Al₄BaO₇ [C2/c, no. 15] was studied in ML-r2SCAN+rVV10, where its average electron effective mass equals 0.45 m_0.

PbRb₄O₃ [Pbca, no. 61] was studied in ML-r²SCAN, where its average electron effective mass equals 1.43 m_0.

Within ML-r²SCAN, Cu₅RbS₃ [Pmma, no. 51] is found to have an average electron effective mass of 0.44 m_0.

Within ML-r²SCAN, Pb₆C₁₀O₂₁ [P-1, no. 2] is found to have an average electron effective mass of 3.3 m_0.

PbBa₂O₄ [I4/mmm, no. 139] was studied in ML-r²SCAN, where its average electron effective mass equals 0.44 m_0.

Within ML-r2SCAN+U+rVV10, CdCs₂GeCl₆ [Fm-3m, no. 225] is found to have an average electron effective mass of 0.32 m_0.

ordered KTa₀.₇₅Nb₀.₂₅O₃ [Amm2, no. 38] was studied in ML-r²SCAN, where its average electron effective mass equals 0.55 m_0.

Mn₈CaFr₁₂Cl₃₀ [P-3, no. 147] was studied in ML-r2SCAN+U, where its average electron effective mass equals 1.14 m_0.

Na2SnH2F8 [P-1] was studied in ML-r²SCAN, where its average electron effective mass equals 0.78 m_0.

Within ML-r2SCAN+rVV10, SiTeF [C2/m, no. 12] is found to have an average electron effective mass of 0.45 m_0.

C₄H₄INaO₅ [P-1, no. 2] was studied in ML-r2SCAN+rVV10, where its average electron effective mass equals 4.9 m_0.

Within ML-r2SCAN+rVV10, La3GaTe6 [Cmc21] is found to have an average electron effective mass of 0.64 m_0.